Surrogate-model predictions

{"formula": "cubic ZnS (100) with a PdCu3 (100) overlayer", "xc": "ML-r2SCAN+rVV10", "remark": "this method failed a lab check: work of separation", "work of separation [J/m²]": 1.64}
{"formula": "NbAs2 (20-1) with a Ru (0001) overlayer", "xc": "ML-r2SCAN+rVV10", "work of separation [J/m²]": 3.59}
{"formula": "Cmcm Gd3NbO7(010) on Fm-3m SrO(100)", "xc": "ML-r2SCAN+rVV10", "work of separation [J/m²]": 0.76}
{"formula": "Fm-3m AgCl(110) on Fd-3m Ge(111)", "xc": "ML-r2SCAN+rVV10", "work of separation [J/m²]": 1.14}
{"formula": "Sr2PdO3 (001) with a HfIr3 (100) overlayer", "xc": "ML-r2SCAN+rVV10", "remark": "this method failed a lab check: work of separation", "work of separation [J/m²]": 1.57}
{"formula": "SrZn2P2 (10-11) with a CaZn2As2 (10-11) overlayer", "xc": "ML-r2SCAN+rVV10", "work of separation [J/m²]": 1.22}
{"formula": "AlSb (110) with a Nb3Te (110) overlayer", "xc": "ML-r2SCAN+rVV10", "remark": "this method failed a lab check: work of separation", "work of separation [J/m²]": 2.99}
{"formula": "BP (111)B with a TaB (001) overlayer", "xc": "ML-r2SCAN+rVV10", "remark": "this method failed a lab check: work of separation", "work of separation [J/m²]": 3.18}
{"formula": "Co2MnSi (110) with a SrNbO3 (100) overlayer", "xc": "ML-r2SCAN+rVV10", "work of separation [J/m²]": 2.59}
{"formula": "YGe (010) with an A15 W (110) overlayer", "xc": "ML-r2SCAN+rVV10", "work of separation [J/m²]": 3.29}
{"formula": "I4/mmm MoSi2(001) on I4/mmm WSi2(110)", "xc": "ML-r2SCAN+rVV10", "work of separation [J/m²]": 3.34}
{"formula": "InN (0001)B with a Nb4N5 (100) overlayer", "xc": "ML-r2SCAN+rVV10", "remark": "this method failed a lab check: work of separation", "work of separation [J/m²]": 3.03}